Estimated by a model fitted to DFT

According to estimated DFT-HSE06, a nitrogen interstitial next to tellurium at the oxygen position in alpha-quartz SiO2 in P3221 has a binding energy (positive if they attract) (Te_O(0) + N_i(+1) → Te_O–N_i(+1)) of 1.83 eV.

At the estimated DFT-HSE06 level, zirconium at the gallium position next to beryllium at the gallium position in α-GaN shows a binding energy (positive if they attract) (Fermi level at mid-gap) of 0.6 eV.

According to surrogate DFT-HSE06, chlorine at the oxygen position next to arsenic at the oxygen position in sapphire (Al2O3) has a binding energy (positive if they attract) (As_O(-1) + Cl_O(+1) → As_O–Cl_O(0)) of 0.85 eV.

According to ML-estimated DFT-HSE06, Al on C's site next to Au on C's site in 4H-SiC in P63mc (remark: shallow levels aren't counted) has a transition level above valence band (+2/+1) of 0.61 eV.

According to ML-predicted DFT-HSE06, Mn on Ga's site next to interstitial H in beta-Ga2O3 in C2/m (remark: shallow levels aren't counted) has a transition level above valence band (+2/+1) of 1.24 eV.

At the surrogate DFT-HSE06 level, a vacancy on the oxygen sublattice next to cadmium at the hafnium position in ordered Hf0.5Zr0.5O2 in Pc (an ordered alloy) shows a binding energy (positive if they attract) (Cd_Hf(-2) + v_O(+2) → Cd_Hf–v_O(0)) of 1.63 eV.

According to ML-DFT-HSE06, Bi on Si's site next to interstitial vanadium (V, which isn't a vacancy) in diamond cubic Si in Fd-3m has a binding energy (positive if they attract) (Fermi level at mid-gap) of -0.15 eV.

At the estimated DFT-HSE06 level, lithium at the hafnium position next to arsenic at the hafnium position in monoclinic HfO2 (remark: shallow levels aren't counted) shows a transition level above valence band (0/-2) of 1.61 eV.

At the surrogate DFT-r2SCAN level, Ca migration by the interstitial mechanism in ZrO2 in P42/nmc (tetragonal, charge +2) shows a migration barrier of 1.96 eV.

At the ML-predicted DFT-HSE06 level, As on O's site next to Ge on Zn's site in InGaZnO4 in P2/m (an ordered alloy) shows a binding energy (positive if they attract) (As_O(-1) + Ge_Zn(+2) → As_O–Ge_Zn(+1)) of 1.24 eV.

According to ML-predicted DFT-HSE06, a hydrogen interstitial next to tellurium at the oxygen position in cubic In2O3 (remark: shallow levels aren't counted) has a transition level above valence band (+5/+3) of 0.49 eV.

According to ML-estimated DFT-r2SCAN, Ba migration by the vacancy mechanism in SnO2 in P42/mnm (rutile, on Sn's site, paired with a vacancy of Sn, charge -6) has a migration barrier of 2.94 eV.

According to estimated DFT-HSE06, a nickel interstitial next to fluorine at the arsenic position in cubic BAs in F-43m has a binding energy (positive if they attract) (F_As(-2) + Ni_i(0) → F_As–Ni_i(-2)) of 1.1 eV.